Machine-learning estimates, not calculations

Crystal  Functional  Remark  Ideal work of separation [J/m²]
SrZnO2(001) (Pnma) covered by RhTe(10-10) (P63/mmc)  ML-r²SCAN+rVV10  this method failed a lab check: work of separation  0.75
Fm-3m NbN(100) on R-3m SrZrN2(10-14)  ML-r²SCAN+rVV10  this method failed a lab check: work of separation  1.19
Co2Si(001) (Pnma) covered by Zr(0001) (P63/mmc)  ML-r²SCAN+rVV10  -  4.36
ZrW2(111) (Fd-3m) covered by CrO2(100) (P42/mnm)  ML-r²SCAN+rVV10  -  3.78